Properties predicted by machine learning for real and hypothetical materials (not first-principles results).

a-Y$_{2}$O$_{3}$–Al$_{2}$O$_{3}$ (94 mol% Y$_{2}$O$_{3}$, 6 mol% Al$_{2}$O$_{3}$) | ML-r2SCAN+rVV10 (remark: a learned potential made the glass) | formation energy relative to the pure elements -3.76 eV per atom
amorphous S39Ta38Al23 oxide | ML-r2SCAN+rVV10 (remark: a learned potential made the glass) | formation energy relative to the pure elements -2.63 eV per atom
a-(ZrO$_{2}$)$_{0.425}$(SiO$_{2}$)$_{0.299}$(Al$_{2}$O$_{3}$)$_{0.149}$(HfO$_{2}$)$_{0.126}$ | ML-r2SCAN+rVV10 (remark: a learned potential made the glass) | formation energy relative to the pure elements -3.36 eV per atom
a-Ga$_{7}$Sb$_{3}$S$_{90}$ (at.%) | ML-r2SCAN+rVV10 (remark: a learned potential made the glass) | formation energy relative to the pure elements -0.04 eV per atom
amorphous Si73P23H4 at 2.066 g/cm³ | ML-r2SCAN+rVV10 (remark: a learned potential made the glass) | formation energy relative to the pure elements 0.19 eV per atom
Nb$_{70}$As$_{30}$ metallic glass | ML-r2SCAN+rVV10 (remark: a learned potential made the glass) | formation energy relative to the pure elements -0.41 eV per atom
amorphous Si73Ta15B12 oxide | ML-r2SCAN+rVV10 (remark: a learned potential made the glass) | formation energy relative to the pure elements -2.93 eV per atom
amorphous Ge39Ga16Te45 | ML-r2SCAN+rVV10 (remark: a learned potential made the glass) | formation energy relative to the pure elements -0.03 eV per atom
a-(Ta$_{2}$O$_{5}$)$_{0.282}$(SiO$_{2}$)$_{0.526}$(HfO$_{2}$)$_{0.192}$ | ML-r2SCAN+rVV10 (remark: a learned potential made the glass) | formation energy relative to the pure elements -3.08 eV per atom
amorphous Ge27Ga28Te30Se15 | ML-r2SCAN+rVV10 (remark: a learned potential made the glass) | formation energy relative to the pure elements -0.19 eV per atom
amorphous Ge61S39 oxide | ML-r2SCAN+rVV10 (remark: a learned potential made the glass) | formation energy relative to the pure elements -1.73 eV per atom
a-Ge$_{31}$As$_{16}$Se$_{53}$ (at.%) | ML-r2SCAN+rVV10 (remark: a learned potential made the glass) | formation energy relative to the pure elements -0.12 eV per atom
a-WO$_{3}$–Bi$_{2}$O$_{3}$ (94.7 mol% WO$_{3}$, 5.3 mol% Bi$_{2}$O$_{3}$) | ML-r2SCAN+rVV10 (remark: a learned potential made the glass) | formation energy relative to the pure elements -2.19 eV per atom
amorphous Y85Bi15 oxide | ML-r2SCAN+rVV10 (remark: a learned potential made the glass) | formation energy relative to the pure elements -3.45 eV per atom
a-Si$_{93}$C$_{7}$ (mass density 2.368 g cm⁻³) | ML-r2SCAN+rVV10 (remark: a learned potential made the glass) | formation energy relative to the pure elements 0.28 eV per atom
amorphous Cu87H13 at 2.822 g/cm³ | ML-r2SCAN+rVV10 (remark: a learned potential made the glass) | formation energy relative to the pure elements 0.33 eV per atom